Machine-learning estimates, not calculations

| crystal | symmetry | case | method | remark | result |
|---|---|---|---|---|---|
| 4H-silicon carbide | P63mc | Sn_C–Be_i center | surrogate hybrid DFT (HSE06) | - | E_bind (energy released on pairing) for Fermi level at the conduction band minimum 0.54 eV |
| theta-aluminium oxide | C2/m | P_O–Ni_i center | surrogate hybrid DFT (HSE06) | shallow levels aren't counted | trap level Et − Ev (3+/2+) 1.33 eV |
| wurtzite AlN | P63mc | Ge on Al's site next to In on Al's site | surrogate hybrid DFT (HSE06) | shallow levels aren't counted | trap level Et − Ev (+/−) 4.68 eV |
| HfSiO4 | I41/amd | Cu on Si's site next to interstitial K | ML-estimated hybrid DFT (HSE06) | shallow levels aren't counted | trap level Et − Ev (+/0) 1.04 eV |
| monoclinic hafnium dioxide | P21/c | Li_Hf–Na_Hf center | estimated hybrid DFT (HSE06) | shallow levels aren't counted | trap depth Ec − Et (−/2−) 4.43 eV |
| zinc-blende gallium(III) arsenide | F-43m | O_As–Zr_Ga center | surrogate hybrid DFT (HSE06) | shallow levels aren't counted | trap level Et − Ev (2+/0) 0.44 eV |
| zinc-blende ZnS | F-43m | substitutional Ag on the Zn site adjacent to interstitial vanadium | ML-hybrid DFT (HSE06) | - | E_bind (energy released on pairing) for (Ag_Zn-vanadium_i)^• from Ag_Zn′ + vanadium_i^•• 1.22 eV |
| cubic indium(III) phosphide | F-43m | Ba_In–Ga_P center | ML-predicted hybrid DFT (HSE06) | shallow levels aren't counted | trap level Et − Ev (−/2−) 1.3 eV |
| monoclinic zirconium oxide | P21/c | La_Zr–Zr_O center | ML-hybrid DFT (HSE06) | shallow levels aren't counted | trap level Et − Ev (6+/5+) 0.02 eV |
| rock-salt titanium monocarbide | Fm-3m | vacancy-mediated vanadium diffusion on the Ti sublattice | ML-estimated DFT (r2SCAN) | - | migration barrier 4.67 eV |
| monoclinic HZO (HfZrO4) | Pc | B_Hf–V_Zr center, long-range-ordered alloy | ML-predicted hybrid DFT (HSE06) | shallow levels aren't counted | trap level Et − Ev (−/2−) 1.79 eV |
| diamond cubic silicon | - | Al_Si–Au_Si center | ML-hybrid DFT (HSE06) | - | E_bind (energy released on pairing) for (Al_Si-Au_Si)^× from Al_Si′ + Au_Si^• 1.14 eV |
| anatase titania | I41/amd | Fe_i–Fe_i center | estimated hybrid DFT (HSE06) | shallow levels aren't counted | trap level Et − Ev (5+/4+) 1.32 eV |
| hexagonal germanium oxide | - | S_O–Si_Ge center | ML-predicted hybrid DFT (HSE06) | - | E_bind (energy released on pairing) for (S_O-Si_Ge)^× from S_O^× + Si_Ge^× -0.41 eV |
| zinc-blende gallium(III) phosphide | F-43m | vacancy-mediated O diffusion on the P sublattice, charge state -2 | ML-hybrid DFT (HSE06) | - | migration barrier 2.84 eV |
| rhombohedral LaAlO3 | R-3c | In on Al's site next to Mo on La's site | ML-hybrid DFT (HSE06) | - | E_bind (energy released on pairing) for neutral defects 0.2 eV |
| periclase (magnesia) | - | C_O–V_Mg center | estimated hybrid DFT (HSE06) | - | E_bind (energy released on pairing) for (C_O-V_Mg)′ from C_O^• + V_Mg′′ 2.13 eV |
| B4 zinc(II) oxide | - | In_Zn–Mn_i center | ML-estimated hybrid DFT (HSE06) | shallow levels aren't counted | trap level Et − Ev (+/0) 2.48 eV |
| cubic indium sesquioxide | - | Be_In–Hf_In center | estimated hybrid DFT (HSE06) | shallow levels aren't counted | trap level Et − Ev (+/0) 0.82 eV |
| sinoite (disilicon dinitride oxide) | - | C_i–Cr_i center | ML-hybrid DFT (HSE06) | shallow levels aren't counted | trap level Et − Ev (+/0) 2.77 eV |
| α-quartz silicon dioxide | - | Re_Si–K_i center | surrogate hybrid DFT (HSE06) | - | E_bind (energy released on pairing) for (Re_Si-K_i)^× from Re_Si′ + K_i^• 1.88 eV |
| wurtzite BeO | P63mc | Te on O's site next to interstitial Cu | ML-estimated hybrid DFT (HSE06) | shallow levels aren't counted | trap depth Ec − Et (4+/3+) 9.25 eV |
| wurtzite GaN | P63mc | As on N's site next to Cl on N's site | ML-predicted hybrid DFT (HSE06) | shallow levels aren't counted | trap level Et − Ev (2+/0) 2.99 eV |
| 2H-WSe2 | P63/mmc | Mo on W's site next to interstitial C | ML-hybrid DFT (HSE06) | - | E_bind (energy released on pairing) for (Mo_W-C_i)^•• from Mo_W^× + C_i^•• 0.06 eV |